Surrogate-model predictions

ML-r2SCAN+rVV10 run on tetragonal CdSiAs2(110) with a tetragonal MoSi2(001) overlayer (remark: this method failed a lab check: work of separation) finished: W_sep = 1.36 J m⁻²
ML-r2SCAN+rVV10 run on Fd-3m Bi2Ru2O7(110) on R-3m RbHoO2(10-14) (remark: this method failed a lab check: work of separation) finished: W_sep = 1.4 J m⁻²
ML-r2SCAN+rVV10 run on monoclinic In6S7(100) with a tetragonal Nd2O2Te(103) overlayer finished: W_sep = 0.9 J m⁻²
ML-r2SCAN+rVV10 run on Pu2C3-type Y2C3(100) with a cubic Ir(100) overlayer finished: W_sep = 3.75 J m⁻²
ML-r2SCAN+rVV10 run on P63/mcm Hf5Ge3(10-10) on Pm-3m PaIr3(110) finished: W_sep = 5.43 J m⁻²
ML-r2SCAN+rVV10 run on hexagonal SrAgP(10-10) with a hexagonal PbI2(0001) overlayer finished: W_sep = 0.35 J m⁻²
ML-r2SCAN+rVV10 run on trigonal Ta2C(0001) with a fluorite-type DyH2(111) overlayer finished: W_sep = 2.59 J m⁻²
ML-r2SCAN+rVV10 run on rhombohedral GeSb2Te4(0001) with a cubic BaNbO3(111) overlayer (remark: this method failed a lab check: work of separation) finished: W_sep = 1.73 J m⁻²
ML-r2SCAN+rVV10 run on Hf(0001) in contact with berlinite-type GaPO4(01−12) (remark: this method failed a lab check: a work of adhesion's change between two substrates) finished: W_sep = 2.59 J m⁻²
ML-r2SCAN+rVV10 run on tetragonal SrMoO4(001) with an orthorhombic Ru5Si3(010) overlayer (remark: this method failed a lab check: work of separation) finished: W_sep = 1 J m⁻²
ML-r2SCAN+rVV10 run on hexagonal Ti(0001) with a L21 Co2MnSn(110) overlayer finished: W_sep = 4.49 J m⁻²
ML-r2SCAN+rVV10 run on rhombohedral BiFeO3(11-20) with an orthorhombic ZrGe2(010) overlayer (remark: this method failed a lab check: work of separation) finished: W_sep = 2.75 J m⁻²
ML-r2SCAN+rVV10 run on α-GaGeTe(0001) with an AlB2-type YSi2(11-20) overlayer (remark: this method failed a lab check: work of separation) finished: W_sep = 0.52 J m⁻²
ML-r2SCAN+rVV10 run on hexagonal Ru7B3(10-10) with a rhombohedral NiS(10-11) overlayer finished: W_sep = 2.88 J m⁻²
ML-r2SCAN+rVV10 run on Ni(001) in contact with Co2Si-type Ni2Si(210) (remark: this method has passed no lab check, and failed one on pairs that react) finished: W_sep = 4.3 J m⁻²
ML-r2SCAN+rVV10 run on R-3m MoB2(01-12) on R-3m Pt2Te3(0001) finished: W_sep = 1.45 J m⁻²
ML-r2SCAN+rVV10 run on tetragonal CuMnAs(001) with a tetragonal Co2B(211) overlayer finished: W_sep = 3.56 J m⁻²
ML-r2SCAN+rVV10 run on orthorhombic Ag2SO4(001) with a tetragonal CsAgO(101) overlayer finished: W_sep = 0.52 J m⁻²
ML-r2SCAN+rVV10 run on P63/mmc AuSn(10-10) on P-3m1 BaMg2P2(0001) (remark: this method failed a lab check: work of separation) finished: W_sep = 0.91 J m⁻²
ML-r2SCAN+rVV10 run on hexagonal Pd2Si(0001) with a trigonal SiTe2(0001) overlayer finished: W_sep = 1.36 J m⁻²
ML-r2SCAN+rVV10 run on P-3m1 SnSe2(0001) on P63/mmc MoSe2(0001) finished: W_sep = 0.27 J m⁻²
ML-r2SCAN+rVV10 run on F-43m GaAs(100) on P4/nmm PbClF(001) finished: W_sep = 0.5 J m⁻²
ML-r2SCAN+rVV10 run on orthorhombic V2C(010) with a cubic Fe(110) overlayer finished: W_sep = 4.67 J m⁻²
ML-r2SCAN+rVV10 run on Pnma CoB(001) on I-42m NiSi3P4(102) (remark: this method failed a lab check: work of separation) finished: W_sep = 3.14 J m⁻²
ML-r2SCAN+rVV10 run on orthorhombic P(010) with a cubic KCl(100) overlayer finished: W_sep = 0.29 J m⁻²
ML-r2SCAN+rVV10 run on Fm-3m TiC(100) on Fd-3m MgCu2(100) finished: W_sep = 2.51 J m⁻²
ML-r2SCAN+rVV10 run on Cu3Au(111) in contact with YB-terminated aluminium diboride-type YB2(11−21) (remark: this method has passed no lab check, and failed one on pairs that react) finished: W_sep = 2.79 J m⁻²
ML-r2SCAN+rVV10 run on α-Th(100) with a cubic LaH2(111) overlayer finished: W_sep = 1.59 J m⁻²
ML-r2SCAN+rVV10 run on Fm-3m La(111) on P213 PtAl(110) finished: W_sep = 3.19 J m⁻²
ML-r2SCAN+rVV10 run on cubic HfRu(110) with an orthorhombic CaTi2O4(001) overlayer finished: W_sep = 2.29 J m⁻²
ML-r2SCAN+rVV10 run on WC-type MoP(0001) with a tetragonal Ti3Ge(101) overlayer finished: W_sep = 4.35 J m⁻²
ML-r2SCAN+rVV10 run on L10 NbIr(101) with an orthorhombic BaPd(010) overlayer finished: W_sep = 1.92 J m⁻²